Neural-network predictions for materials that may not exist (not first-principles results)

ML-r2SCAN meta-GGA run on tetragonal yttrium oxyselenide in #139 finished: polaron binding energy Ep (holes) = 104 meV
ML-r2SCAN meta-GGA run on orthorhombic ZnAlRhO4 in #74 finished: polaron binding energy Ep (holes) = 156 meV
ML-r2SCAN meta-GGA run on tetragonal Ag2MgSiO4 in #82 finished: polaron binding energy Ep (holes) = 273 meV
ML-r²SCAN+rVV10 and r²SCAN run on orthorhombic Ba2LaInTe5 in #36 finished: polaron binding energy Ep (holes) = 28 meV
ML-r2SCAN meta-GGA run on orthorhombic CaGa2Se2S2 in #66 finished: polaron binding energy Ep (holes) = 52 meV
ML-r2SCAN meta-GGA run on SrMgZnAsP in Cmc21 finished: polaron binding energy Ep (holes) = 25 meV
ML-r²SCAN+rVV10 and r²SCAN run on orthorhombic AlGaAg2Te2O2 in #74 finished: polaron binding energy Ep (holes) = 31 meV
ML-r²SCAN+rVV10 and r²SCAN run on monoclinic BaMg7P16O32 in #4 finished: polaron binding energy Ep (holes) = 303 meV
ML-r2SCAN meta-GGA run on orthorhombic Sr2ZnZrS5 in #36 finished: polaron binding energy Ep (holes) = 76 meV
ML-r²SCAN+rVV10 and r²SCAN run on CdZn2BeTe4 in Pmc21 finished: polaron binding energy Ep (holes) = 15 meV
ML-r²SCAN+rVV10 and r²SCAN run on monoclinic NbBr2F2 in #12 finished: polaron binding energy Ep (holes) = 204 meV
ML-r²SCAN+rVV10 and r²SCAN run on orthorhombic Sr8As3PS2 in #60 finished: polaron binding energy Ep (holes) = 56 meV